Machine-learning estimates, not calculations

With ML-predicted HSE06, we obtain for magnesium on the hafnium site paired with phosphorus in place of one oxygen atom in monoclinic HfO2 (remark: shallow levels aren't counted) a transition level above valence band (+5/+3) of 1.27 eV. Calculations on H in an interstitial position paired with vanadium in an interstitial position in Si with ML-hybrid DFT (HSE06) yield a pairing energy for neutral pair from neutral constituents (> 0 is attractive) of 2.19 eV. Calculations on the P_Ge-Sb_Ge pair in rutile GeO2 with ML-estimated HSE06 yield a binding energy of the neutral pair of 0.87 eV. Calculations on the +2 state of Mo_int in TiO2 (rutile) with ML-estimated r2SCAN yield an energy barrier for diffusion (excluding formation) of 1.41 eV. With ML-predicted r2SCAN, we obtain for interstitial F in orthorhombic NiSi a kinetic barrier to long-range diffusion of 0.56 eV. Calculations on a nearest-neighbor pair of an extra, interstitial C atom and Hf substituting for Ga in hexagonal GaN with estimated HSE06 yield an energy released by the reaction Hf_Ga(+1) + C_i(+1) → Hf_Ga–C_i(+2) of -0.23 eV. Calculations on Fe on Zr's site next to Te on O's site in Hf0.5Zr0.5O2 in hafnia's polar orthorhombic form, with Hf and Zr in alternate (001) planes with surrogate HSE06 yield a Fermi-level-dependent binding energy at the host's own trapped hole's level of 1.1 eV. With estimated r2SCAN, we obtain for interstitially diffusing In in charge state +1 in fluorite CaF2 a migration barrier of 1.24 eV.